Machine-learning estimates, not calculations

compound; space group; system; method; result
bulk 2H-MoS2; -; Ga at a site normally held by Mo paired with the Ti-on-Mo substitution at nearest-neighbour distance; estimated HSE06; reaction energy gain for Ga_Mo(-1) + Ti_Mo(0) → Ga_Mo–Ti_Mo(-1) 0.28 eV
bixbyite In2O3; Ia-3; complex of niobium replacing an indium atom and the indium vacancy; ML-HSE06; binding energy in the neutral charge state 3.12 eV
A-type La2O3; -; interstitial Li next to an O interstitial; ML-predicted HSE06; energy gain upon Li_i(+1) + O_i(-2) → Li_i–O_i(-1) 0.71 eV
ZB GaAs; -; nearest-neighbor pair of a hydrogen interstitial and zirconium at a gallium site; ML-HSE06; binding energy for Zr_Ga(+1) + H_i(+1) → Zr_Ga–H_i(+2) -0.18 eV
alpha-GaN; -; nearest-neighbor pair of a Fe interstitial and substitutional Si on the Ga sublattice; estimated HSE06; fixed-charge binding energy for Si_Ga(+1) + Fe_i(+1) → Si_Ga–Fe_i(+2) -0.5 eV
monoclinic HfO2; P21/c; interstitial O atom and one Cu atom in an interstitial position side by side; estimated HSE06; binding energy of the complex formed via Cu_i(-1) + O_i(-2) → Cu_i–O_i(-3) 0.13 eV
monoclinic ZrO2; -; complex of the Na-on-Zr substitution and a single Na atom replacing Zr at nearest-neighbour separation; ML-estimated HSE06; binding energy (Fermi level at the host's own trapped hole's level) 0.11 eV
crystalline InGaZnO4, with Ga and Zn ordered in rows; -; Na on the Ga sublattice next to one F atom in place of a host O atom; ML-HSE06; fixed-charge binding energy (q = 0) 1.11 eV